ML estimates for materials that may not exist (not simulated directly):

Task: estimate the ML-r2SCAN with HSE06's shift result for Al–Zn–Ba–O glass (29.1 at.% Al, 10.3 at.% Zn, 3.4 at.% Ba and 57.3 at.% O) (remark: a learned potential made the glass; this method failed a lab check).
Answer: estimated optical gap E$_{opt}$ from Tauc extrapolation 4.4 eV

Task: estimate the ML-r2SCAN with HSE06's shift result for amorphous Si74Zr26 oxynitride with 15% N (remark: a learned potential made the glass; this method failed a lab check).
Answer: estimated optical gap E$_{opt}$ from Tauc extrapolation 4.7 eV

Q: What does ML-r2SCAN with HSE06's shift give for Si–Na–K–O glass (23.1 at.% Si, 11.8 at.% Na, 8.7 at.% K and 56.4 at.% O) (remark: a learned potential made the glass; this method failed a lab check)?
A: The estimated optical gap E$_{opt}$ from Tauc extrapolation is 5.4 eV.

Task: estimate the ML-r2SCAN with HSE06's shift result for Al–Nb–B–O glass (21 at.% Al, 11 at.% Nb, 3.6 at.% B and 64.4 at.% O) (remark: a learned potential made the glass; this method failed a lab check).
Answer: estimated optical gap E$_{opt}$ from Tauc extrapolation 4.4 eV